Output of a DFT surrogate (not calculations).

Q: What does ML-r2SCAN give for Ti2CoRh (P4/mmm)?
A: The ΔEf is -0.6 eV/atom.

Q: What does ML-r2SCAN give for orthorhombic HfNiP₂ (Pnma, no. 62)?
A: The ΔEf is -0.9 eV/atom.